# Surrogate-model predictions (not simulated directly)

Calculations on Pd on Ta's site in Ta2Pd3Se8 (space group Pbam) with ML-DFT-HSE06 (remark: further charges may be stable) yield a transition level above valence band (+1/0) of 0.41 eV.
With ML-DD-RSH-CAM, we obtain for an antimony monovacancy (VSb) in Ca5Sb3F (space group I4/mcm, no. 140) (remark: further charges may be stable) a transition level above valence band (+1/0) of 0.81 eV.
Calculations on N on O's site in SnO2 (space group Pnma) with ML-DFT-HSE06 (remark: further charges may be stable) yield a transition level above valence band (+1/0) of 0.97 eV.
Calculations on a strontium monovacancy (VSr) in strontium niobium copper oxide (SrNb2CuO7) (space group C2/c, no. 15) with ML-r2SCAN with HSE06 band edges (remark: further charges may be stable) yield a transition level above valence band (+1/0) of 0.87 eV.
Calculations on oxygen-site carbon (CO) in Ba3Nb2O2(PO4)4 (space group P-1, no. 2) with ML-DFT-HSE06 (remark: further charges may be stable) yield a transition level above valence band (+1/0) of 3.34 eV.
With ML-DFT-HSE06, we obtain for interstitial Ca in CaMgF4 (space group Cmc21) (remark: further charges may be stable) a transition level above valence band (+1/0) of 8.47 eV.
Calculations on a fluorine antisite on the phosphorus site (FP) in Ag3(PF6)F2 (space group C222, no. 21) with ML-DFT-HSE06 (remark: further charges may be stable) yield a transition level above valence band (+1/0) of 0.30 eV.
With ML-r2SCAN with HSE06 band edges, we obtain for magnesium-site cobalt (CoMg) in Ca2Mg2GeSi (space group P4mm, no. 99) (remark: further charges may be stable) a transition level above valence band (+1/0) of 0.01 eV.
With ML-r2SCAN with HSE06 band edges, we obtain for lithium-site osmium (OsLi) in AgLiZnSeS4 (space group I-4, no. 82) (remark: further charges may be stable) a transition level above valence band (+1/0) of 1.21 eV.
Calculations on a zinc antisite on the sulfur site (ZnS) in strontium zinc sulfide (SrZn3S4) (space group P-43m, no. 215) with ML-DD-RSH-CAM (remark: further charges may be stable) yield a transition level above valence band (+1/0) of 2.71 eV.
With ML-DFT-HSE06, we obtain for francium-site thulium (TmFr) in francium yttrium zinc selenide (FrYZnSe3) (space group Cmcm, no. 63) (remark: further charges may be stable; 4f levels left out) a transition level above valence band (+1/0) of 2.38 eV.
Calculations on zinc-site aluminum (AlZn) in zinc gallium selenide (ZnGa2Se4) (space group I-4, no. 82) with ML-r2SCAN with HSE06 band edges (remark: further charges may be stable) yield a transition level above valence band (+1/0) of 2.49 eV.
With ML-r2SCAN+rVV10 with HSE06 band edges, we obtain for Cs on As's site in Cs3AsSe4 (space group Pnma) (remark: further charges may be stable) a transition level above valence band (+1/0) of 0.76 eV.
Calculations on Mn on Zn's site in Zn2Ge2AsP3 (space group C2) with ML-DFT-HSE06 (remark: further charges may be stable) yield a transition level above valence band (+1/0) of 0.01 eV.
With ML-DFT-HSE06, we obtain for a gallium antisite on the scandium site (GaSc) in scandium gallium nitride (ScGa3N4) (space group Cm, no. 8) (remark: further charges may be stable) a transition level above valence band (+1/0) of 0.11 eV.
With ML-r2SCAN+rVV10 with HSE06 band edges, we obtain for F on C's site in C15H7N3S2 (space group P21/m) (remark: further charges may be stable) a transition level above valence band (+1/0) of 0.80 eV.
Calculations on sulfur-site nitrogen (NS) in Cu2Ag2GeS8 (space group P21, no. 4) with ML-r2SCAN with HSE06 band edges (remark: further charges may be stable) yield a transition level above valence band (+1/0) of 0.18 eV.
With ML-r2SCAN with HSE06 band edges, we obtain for oxygen-site carbon (CO) in copper tungsten oxide (Cu2WO4) (space group P-1, no. 2) (remark: further charges may be stable) a transition level above valence band (+1/0) of 0.55 eV.
Calculations on lithium-site magnesium (MgLi) in α-Li2O with ML-DFT-HSE06 (remark: further charges may be stable) yield a transition level above valence band (+1/0) of 6.23 eV.
Calculations on Ni on Ta's site in CaTaO3F (space group P-1) with ML-r2SCAN with HSE06 band edges (remark: further charges may be stable) yield a transition level above valence band (+1/0) of 1.27 eV.
With ML-DD-RSH-CAM, we obtain for a nitrogen monovacancy (VN) in PtH2N2 (space group R-3m, no. 166) (remark: further charges may be stable) a transition level above valence band (+1/0) of 1.06 eV.
With ML-DFT-HSE06, we obtain for oxygen-site nitrogen (NO) in SrTh4(AsO4)6 (space group R-3, no. 148) (remark: further charges may be stable) a transition level above valence band (+1/0) of 1.59 eV.
Calculations on potassium-site barium (BaK) in potassium silver antimonide (K2AgSb) (space group Cmcm, no. 63) with ML-r2SCAN+rVV10 with HSE06 band edges (remark: further charges may be stable) yield a transition level above valence band (+1/0) of 1.63 eV.
Calculations on lanthanum-site holmium (HoLa) in barium lanthanum iron sulfide (BaLa2FeS5) (space group I4/mcm, no. 140) with ML-DFT-HSE06 (remark: further charges may be stable; 4f levels left out) yield a transition level above valence band (+1/0) of 0.08 eV.